Rough figures, taken from calculations and perturbed at random

{"formula": "zincblende InP", "sg": "F4̄3m", "case": "C(P)-C(P) associate", "xc": "approximate HSE", "(2+/2−) level relative to the valence band maximum [eV]": 0.63}
{"formula": "anatase TiO₂", "case": "diffusion of interstitial ruthenium, +4 charge state, unpaired electrons: 2", "xc": "approximate HSE", "barrier to long-range migration in three dimensions [eV]": 1.48}
{"formula": "wurtzite GaN", "sg": "P63mc", "case": "P on N's site next to interstitial N", "xc": "approximate HSE", "Eb (neutral defects, positive if bound) [eV]": -0.19}
{"formula": "diamond cubic Si", "case": "Se(Si)-Te(Si) associate", "xc": "approximate HSE", "(2+/+) level relative to the valence band maximum [eV]": 0.86}
{"formula": "m-HfO₂", "case": "Ca(Hf)-Mg(Hf) associate", "xc": "approximate HSE", "remark": "Ca_Hf–Mg_Hf(-4) may not be converged", "Eb (Fermi energy at mid-gap, positive if bound) [eV]": -0.61}
{"formula": "hexagonal La₂O₃", "sg": "P3̄m1", "case": "F(O)-Y(La) associate", "xc": "approximate HSE", "(+/−) level's depth below the conduction band minimum [eV]": 0.46}
{"formula": "monoclinic ZrO2", "sg": "P21/c", "case": "La on Zr's site next to N on O's site", "xc": "approximate HSE", "remark": "the host may rearrange around La_Zr–N_O(+6); La_Zr–N_O(+6) may not be converged; the host may rearrange around La_Zr–N_O(+5); La_Zr–N_O(+5) may not be converged", "(6+/5+) level relative to the valence band maximum [eV]": 0.46}
{"formula": "w-AlN", "case": "Ca(Al)-V(Al) associate", "xc": "approximate HSE", "remark": "Ca_Al–v_Al(+2) can rearrange into a lower defect; the host may rearrange around Ca_Al–v_Al(+2); Ca_Al–v_Al(+1) can rearrange into a lower defect; the host may rearrange around Ca_Al–v_Al(+1); Ca_Al–v_Al can rearrange into a lower defect", "(2+/+) level relative to the valence band maximum [eV]": 0.94}
{"formula": "LiTaO3", "sg": "R3c", "case": "Sb migration by the interstitial mechanism, rhombohedral, charge +3", "xc": "approximate r²SCAN", "2D migration barrier in the (0 0 1) plane [eV]": 4.05}
{"formula": "HfZrO4", "sg": "Pc", "case": "La on Hf's site next to W on Hf's site, an ordered alloy", "xc": "approximate HSE", "(2+/+) level relative to the valence band maximum [eV]": 0.57}
{"formula": "alpha-Al₂O₃", "sg": "R3̄c", "case": "Mg(Al)-Zn(Al) associate", "xc": "approximate HSE", "(+/0) level relative to the valence band maximum [eV]": 0.36}
{"formula": "zincite (ZnO)", "case": "Ag(Zn)-Li(Zn) associate", "xc": "approximate HSE", "(−/2−) level relative to the valence band maximum [eV]": 1.96}